Formula & Space group & Case & Method & Remark & Result \\
\hline
P-3m1 SnSe2(0001) on P63/mmc LiNbO2(0001) & - & - & ML-r2SCAN+rVV10 & this method failed a lab check & work of separation 0.91 J/m2 \\
radium lanthanum oxide Ra$_{2}$La$_{2}$O$_{5}$ & Cmce, orthorhombic & (100) surface & ML-DFT (r2SCAN) & - & IP 2.97 eV \\
monolayer InSe on an IrTe$_{2}$ electrode & - & - & ML-r2SCAN+rVV10 with HSE06 band edges & this method failed a lab check & n-type SBH 0.84 eV \\
bismuth indate & R3c, rhombohedral & - & ML-DFT (r2SCAN) & - & isotropic average of the lattice thermal conductivity tensor at 300 K without isotopic disorder (phonon Boltzmann equation, r2SCAN meta-GGA) 4.1 W/m·K \\
a-Al$_{2}$O$_{3}$ covered by HfSi & - & - & ML-DFT (r2SCAN) & a learned potential made the glass & ideal work of separation with unrelaxed surfaces 1.97 J/m2 \\
SrZrO$_{3}$/PbHf$_{x}$Ti$_{1-x}$O$_{3}$ (x = 0.5) interface, pseudomorphic on KTaO$_{3}$(001) & - & - & an ML model of a dielectric-dependent hybrid + spin-orbit coupling & this method failed a lab check & valence-band edge of SrZrO$_{3}$ above that of PbHf$_{0.5}$Ti$_{0.5}$O$_{3}$ -1.43 eV \\
amorphous La40Ta33Hf27 oxide & - & - & ML-r2SCAN+rVV10 & a learned potential made the glass & dens. 7.67 g/cc \\
Ca$_{8}$As$_{5}$I & I-4, tetragonal & - & ML-DFT (r2SCAN) & - & ΔH$_{f}$ -1.46 eV atom⁻¹ \\
BeAl2C2 & R3m & (0001) surface & ML-DFT (r2SCAN) & - & IP 3.96 eV \\
Pr$_{5}$Co$_{4}$Si$_{3}$GeRh$_{6}$ & Pmm2, orthorhombic & - & ML-DFT (r2SCAN) & - & bulk modulus B 122 GPa \\
garnet-type In$_{2}$Ca$_{3}$Ge$_{3}$O$_{12}$ & - & - & ML-r2SCANh & without LO-TO splitting & highest Γ-point phonon frequency 827 cm^-1 \\
strontium calcium vanadium oxide SrCa$_{2}$V$_{2}$O$_{6}$ & P1, triclinic & interchange of one Ca atom and one Sr atom, charge: 0 & ML-DFT (r2SCAN) & - & antisite pair formation energy (nearby sites) -0.03 eV \\
intermetallic Ag$_{5}$Zn$_{2}$Ga$_{2}$ & P-1, triclinic & - & ML-DFT (r2SCAN) & - & bulk modulus B 92 GPa \\
ZrP$_{2}$O$_{6}$Cl$_{2}$ & R3, rhombohedral & - & ML-GW (G0W0@r2SCAN) & - & estimated bandgap energy 7.48 eV \\
Sn/GaP interface, pseudomorphic on GaAs(001) & - & - & ML-HSE06 + spin-orbit coupling & this method failed a lab check & conduction-band edge of GaP above that of Sn 0.04 eV \\
GaIn & P6/mmm & - & ML-DFT (r2SCAN) & - & ρ(300 K) 10.9 uOhm cm \\